Surrogate-model predictions

[ML-r²SCAN+rVV10] PtSi(011) on top of MgPd(100): W_sep = 3.08 J m⁻²
[ML-r²SCAN+rVV10] GeSe(100) on top of Pb2O3(10-2): W_sep = 0.77 J m⁻²
[ML-r²SCAN+rVV10] Mo2C(010) on top of YH2(110): W_sep = 2.87 J m⁻²
[ML-r²SCAN+rVV10] LaNbO4(110) on top of InSe(0001) (P-6m2): W_sep = 0.33 J m⁻²
[ML-r²SCAN+rVV10] Pnma GdAlO3(100) on F-43m GaP(110): W_sep = 1.65 J m⁻²
[ML-r²SCAN+rVV10] Ru(0001)/ZrO2-terminated BaZrO3(001) stack (remark: this method failed a lab check: a work of adhesion's change between two substrates): W_sep = 1.43 J m⁻²
[ML-r²SCAN+rVV10] Cr2AlC(0001) on top of Pt3Si(110): W_sep = 4.96 J m⁻²
[ML-r²SCAN+rVV10] ZrC(100) on top of LiBr(100) (remark: this method failed a lab check: work of separation): W_sep = 0.41 J m⁻²
[ML-r²SCAN+rVV10] BaMoO4(001) on top of AlP(111)A: W_sep = 0.88 J m⁻²
[ML-r²SCAN+rVV10] NbRuSb(110) on top of MgO(100): W_sep = 0.8 J m⁻²
[ML-r²SCAN+rVV10] P-6m2 MoC(11-20) on P63/mmc Na3P(0001) (remark: this method failed a lab check: work of separation): W_sep = 1.35 J m⁻²
[ML-r²SCAN+rVV10] InF3(01-12) on top of Bi2Te3(0001): W_sep = 0.24 J m⁻²